# ML estimates for known or invented materials

ML-HSEsol run on Zn3InSe4 [P63mc] finished: static relative permittivity = 10
ML-r2SCAN+rVV10 run on amorphous Si71Mg24Ni5 oxide (remark: a learned potential made the glass) finished: gravimetric density = 2.5 g/cm^3
ML-r2SCAN+rVV10 run on NdSn2Bi7 [Immm] finished: E_f = -0.1 eV/atom
ML-r2SCAN+rVV10 run on Pm-3m LaCd(111) on P42/mnm TiO2(110), fit 2 (remark: this method failed a lab check) finished: separation work = 2.4 J m⁻²
ML-r²SCAN run on SrScHf4N7 [P6_3mc] finished: static relative permittivity = 38
ML-r²SCAN run on TiGa3/AlGaAs2 (001) metal-semiconductor junction finished: interfacial energy γ = 1.0 J m⁻²
ML-r²SCAN run on NiRu3Rh2 [Ibam] finished: average linear thermal expansion coefficient at 300 K = 8 10⁻⁶/K
ML-r²SCAN run on Mg5AsN5(310) surface [C2/m] finished: valence band maximum below the vacuum level = 4.1 eV
ML-r²SCAN run on Rb2CaTaAs3 [Pnma] finished: shear modulus G = 11 GPa
ML-r2SCAN with HSE06 band edges run on Cu2ZnGeSe4 [I-42m], Al-for-Zn substitution (remark: further charges may be stable) finished: donor level (+1/0) above Ev = 0.8 eV
ML-r²SCAN run on NaTh7Cd21 [P6_3/mmc] finished: E_f = -0.2 eV/atom
ML-r²SCAN run on Y3NiAl5 [P-62m] finished: shear modulus G = 65 GPa